Task: estimate the ML-DFT (r2SCAN) result for hexagonal VTl$_3$Ta$_2$O$_9$ [P6$_3$, no. 173].
Answer: hole mass (in the ab plane) 1.11 m_e